Ti$_{4}$IrPd$_{3}$ (#123), (110) surface | ML-DFT (r2SCAN) | WF 4.1 eV
K$_{5}$Na$_{3}$Nb$_{3}$Sb$_{5}$O$_{24}$ (#1), (10$\bar{1}$) surface | ML-DFT (r2SCAN) | surface formation energy 1.0 J/m2
CoPt on top of 4H-SiC (000$\bar{1}$) | ML-DFT (r2SCAN) | areal energy density of the interface 0.7 J/m2
Ba$_{3}$P$_{2}$O$_{6}$ (#166), (10$\bar{1}$7) surface | ML-DFT (r2SCAN) | surface formation energy 0.4 J/m2
cubic gallium arsenide (110) covered by rhombohedral iridium trifluoride (10$\bar{1}$4), fit 3 | ML-r2SCAN+rVV10 with HSE06 band edges | E$_{v}$(IrF$_{3}$) - E$_{v}$(GaAs) -0.4 eV
Ba$_{3}$Pd$_{4}$As$_{4}$ (#12) | ML-DFT (r2SCAN) | estimated band gap 0.0 eV
Li$_{5}$PdSn (#160), (11$\bar{2}$0) surface | ML-DFT (r2SCAN) | surface formation energy 0.7 J/m2
K$_{3}$Al$_{2}$As$_{3}$ (#11), point defect Si$_{Al}$ | ML-DD-RSH-CAM (remark: further charges may be stable) | (+/0) thermodynamic transition level above the valence band edge 1.9 eV
In9P (Cmcm) | ML-DFT (r2SCAN) | estimated band gap 0.0 eV
Cs$_{8}$Mg$_{3}$BeTi$_{4}$O$_{16}$ (#6) | ML-DFT (r2SCAN) | electronic dielectric permittivity ε$_{el}$ (r2SCAN meta-GGA) 3.1
tetragonal lutetium orthovanadate (110)/rhombohedral Y$_{6}$WO$_{12}$ (01$\bar{1}$2) interface | ML-r2SCAN+rVV10 (remark: this method failed a lab check) | work of interfacial separation 1.7 J/m2
β-AlIn0.5Ga0.5O3/β-AlIn0.25Ga0.75O3 on β-Al0.5Ga1.5O3(001) | an ML model of a dielectric-dependent hybrid + SOC (remark: this method failed a lab check) | E$_{v}$(β-AlIn$_{0.5}$Ga$_{0.5}$O$_{3}$) - E$_{v}$(β-AlIn$_{0.25}$Ga$_{0.75}$O$_{3}$) 0.2 eV
tin disulfide (#166), point defect Cl$_{S}$, Δμ at the growth limit of lowest defect ΔH$_{f}$ | ML-r2SCAN+rVV10 with HSE06 band edges (remark: further charges may be stable) | energy of defect formation with the Fermi level at the gap centre 0.0 eV
Ba$_{4}$OF$_{3}$ (#166), (10$\bar{1}$1) surface | ML-r2SCAN+rVV10 | WF 2.5 eV
cubic nickel disilicide (111)/cubic gadolinium oxide (110) interface | ML-r2SCAN+rVV10 with HSE06 band edges (remark: this method failed a lab check; 4f levels left out) | E$_{c}$ − E$_{F}$ at the interface 1.4 eV
Li$_{4}$LaRu$_{2}$ (#136) | ML-DFT (r2SCAN) | estimated band gap 0.0 eV
MgCoO (#63), (010) surface | ML-DFT (r2SCAN) | WF 2.7 eV
CaPdGe$_{2}$ (#63), germanium vacancy migration, path: the easiest | ML-r2SCAN on a learned potential's paths | E$_{m}$ 0.7 eV
Co$_{2}$FeF$_{8}$ (#42) | ML-PBEsol+U | ε$_{s}$ 9
tetragonal hafnium oxide (001) covered by monoclinic bismuth diselenide (100), fit 2 | ML-r2SCAN+rVV10 with HSE06 band edges | E$_{v}$(BiSe$_{2}$) - E$_{v}$(HfO$_{2}$) 3.3 eV
SiSn (Sn fraction 0.125)/SiGe (Ge fraction 0.75) heterojunction, coherently strained to (001)-oriented Ge | ML-HSE06 + SOC (remark: this method failed a lab check) | E$_{v}$(Si$_{0.875}$Sn$_{0.125}$) - E$_{v}$(Si$_{0.25}$Ge$_{0.75}$) -0.2 eV
indium phosphide covered by a-Ba$_{2}$Ta$_{2}$O$_{7}$ | ML-r2SCAN with hybrid band edges (remark: a learned potential made the glass; this method failed a lab check) | E$_{c}$(Ba$_{2}$Ta$_{2}$O$_{7}$) - E$_{c}$(InP) 2.6 eV
hexagonal lutetium (0001)/orthorhombic indium phosphate (001) interface | ML-r2SCAN+rVV10 with HSE06 band edges (remark: this method failed a lab check) | E$_{c}$ − E$_{F}$ at the interface 0.9 eV
a-Fe$_{58}$Co$_{8}$Hf$_{7}$B$_{27}$ (at.%) | ML-DFT (r2SCAN) (remark: a learned potential made the glass) | energy of formation ΔE$_{f}$ -0.1 eV per atom
a-Al$_{2}$O$_{3}$ with a crystalline Nb$_{3}$VN$_{4}$ overlayer, with 7 interfacial O atoms per nm² | ML-DFT (r2SCAN) (remark: a learned potential made the glass) | unrelaxed W$_{sep}$ 3.2 J/m2
cubic zirconium dodecaboride (110)/rhombohedral lanthanum aluminate (11$\bar{2}$0) interface | ML-r2SCAN+rVV10 with HSE06 band edges (remark: this method failed a lab check) | E$_{c}$ − E$_{F}$ at the interface 1.3 eV
melt-quenched amorphous (SiO$_{2}$)$_{0.507}$(B$_{2}$O$_{3}$)$_{0.209}$(Al$_{2}$O$_{3}$)$_{0.149}$(Ta$_{2}$O$_{5}$)$_{0.134}$ | ML-r2SCAN+rVV10 (remark: a learned potential made the glass) | ρ 3.4 g/cc
Fm-3m GeTe(100) on F-43m ZnTe(100) | ML-r2SCAN+rVV10 with HSE06 band edges | E$_{v}$(GeTe) - E$_{v}$(ZnTe) 0.6 eV
BaBe$_{3}$Mn$_{4}$O$_{12}$ (#166) | ML-HSE06, on the structure from r2SCAN+U | optical dielectric constant 5.7
Na impurity in Ta at T = 850 K | ML-DFT (r2SCAN) | intergranular segregation free energy -1.0 eV
ScB$_{12}$H$_{12}$ (#15) | ML-DFT (r2SCAN) | enthalpy of formation -0.2 eV per atom
a-SiO$_{2}$ with a Hf$_{3}$Ta overlayer | ML-DFT (r2SCAN) (remark: a learned potential made the glass; this method failed a lab check) | Φ$_{m}$,eff 3.7 eV